Rough figures, taken from calculations and perturbed at random

Within approximate HSE, Sr on Hf's site next to interstitial H in monoclinic HfO2 (P21/c) is found to have a binding energy (positive if they attract) (Fermi level at mid-gap) of 0.9 eV. Mg on the Si site next to Mg on the Si site in 4H-SiC was studied in approximate HSE (remark: Mg_Si–Mg_Si can rearrange into a lower defect), where its binding energy (positive if they attract) (Mg_Si(0) + Mg_Si(0) → Mg_Si–Mg_Si(0)) equals 0.46 eV. Within approximate HSE, Ge on the Al site next to B on the Al site in AlN is found to have a binding energy (positive if they attract) (Fermi level at mid-gap) of 0.41 eV. Zn on the Ga site next to Sc on the Ga site in GaN was studied in approximate HSE, where its binding energy (positive if they attract) (between neutral defects) equals 0.3 eV. Si on the Zr site next to Mg on the Zr site in monoclinic ZrO2 was studied in approximate HSE (remark: some electrons of Mg_Zr–Si_Zr(-3) may be the host's own), where its binding energy (positive if they attract) (Mg_Zr(-2) + Si_Zr(-1) → Mg_Zr–Si_Zr(-3)) equals 0.43 eV. Within approximate HSE, substitutional Te next to substitutional S in Si is found to have a binding energy (positive if they attract) (between neutral defects) of 1.8 eV.